These calculated values have been blurred a little, so none is exact.

At the approximate HSE06 level, the binding energy (neutral pair from neutral constituents, isolated defects minus complex) for Si_Hf–Si_Hf in baddeleyite-type HfO2 is about 0.30 eV.
The metastable (-/2-) CTL above the VBM obtained with approximate r2SCAN for Va_Ti in tetragonal SrTiO3 (remark: sensitive to the host's soft mode; the perfect host can distort, which the reference lacks; v_Ti can rearrange into a lower defect) is 0.35 eV.
For reference, the approximate HSE06 (+/0) CTL below the CBM for B on Be's site next to a vacancy of Be in wurtzite BeO (P63mc) is about 8.35 eV.
The approximate r2SCAN+rVV10 with HSE06 band edges prediction for the valence band step from CdTe to Ba2PbO4 of tetragonal Ba2PbO4 (110) on cubic CdTe (110) is -1.93 eV.
With the approximate r2SCAN+rVV10 with HSE06 band edges functional, the valence band step from SrUO4 to SrTiO3 for Pm-3m SrTiO3(110) on R-3m SrUO4(11-20) works out to 1.0 eV.
Density functional theory with approximate r2SCAN (VASP, relaxed) puts the bulk-to-site segregation energy for substitutional Sn on Si site 3 (2 Ti and 3 Si neighbors) in layer 1 of the a-Ti0.50Si0.50/Si interface (sample 10) at about -0.28 eV.
The approximate r2SCAN with HSE06 band edges prediction for the Ec − EF at the interface of a K/CdSe (000-1) Schottky contact (remark: this method failed a lab check: a barrier's change between two contacts on one III–V crystal; this method failed a lab check: a barrier's change between two nitrides or other such compounds on Si or Ge) is -0.52 eV.
